| compound | functional | remark | static dielectric constant |
|---|---|---|---|
| amorphous Sn72Zn15Hf13 oxide | ML-DFT-r2SCAN | a learned potential made the glass | 15 |
| amorphous silicon hafnium oxide (Hf/(Si+Hf) = 0.18) | ML-DFT-r2SCAN | a learned potential made the glass | 5.1 |
| amorphous Ta0.45Zr0.26Sc0.24Mg0.05Ox | ML-DFT-r2SCAN | a learned potential made the glass | 20 |
| amorphous Al71B29 oxynitride with 45% N | ML-DFT-r2SCAN | a learned potential made the glass | 8 |